BaGa [No. 63]
functional: ML-r2SCAN
remark: without LO-TO splitting
top zone-centre optical mode: 163 cm-1

Gd$_{6}$YSn [No. 200]
functional: ML-r2SCAN
bulk modulus K: 42.4 GPa

MgTa3Al3Pd [P2]
functional: ML-PBEsol
resistivity ρ at 300 K: 54 micro-ohm cm

amorphous Si69Sr20N11 oxynitride with 5% N
functional: ML-r2SCAN+rVV10
remark: a learned potential made the glass
mass density: 2.99 g/cm3

BaMgTe$_{2}$O$_{7}$ [No. 40], carbon substituting for oxygen
functional: ML-DD-RSH-CAM
remark: further charges may be stable
(+/0) thermodynamic transition level above the valence band edge: 3.61 eV

Sn(100)/Al$_{2}$SiO$_{5}$(001) interface
functional: ML-r2SCAN+rVV10 with HSE06 band edges
electron barrier height: 3.49 eV

Sb4Se3 [R-3m], Sb migration by the vacancy mechanism, path: the easiest
functional: ML-r2SCAN+rVV10 on a learned potential's paths
barrier height for migration: 1.00 eV

HfO$_{2}$–Ag$_{3}$Ru interface
functional: ML-r2SCAN
remark: a learned potential made the glass
work of separation with slabs frozen at the interface geometry: 0.60 J/m^2

beryllium monosulfide [No. 186]
functional: ML-r2SCAN+rVV10
bulk modulus K: 100 GPa

ZrO$_{2}$–crystalline In$_{3}$HfN$_{4}$ interface
functional: ML-r2SCAN
remark: a learned potential made the glass
work of separation with slabs frozen at the interface geometry: 1.75 J/m^2

Nd$_{2}$Be$_{2}$SiO$_{7}$ [No. 31], palladium substituting for silicon, defect formation energy minimized over growth conditions
functional: ML-r2SCAN with HSE06 band edges
remark: further charges may be stable
defect formation energy with E$_{F}$ halfway between the VBM and CBM: 2.27 eV

TaRu on InAlP2(001)
functional: ML-r2SCAN with HSE06 band edges
remark: this method failed a lab check
electron barrier height: 1.05 eV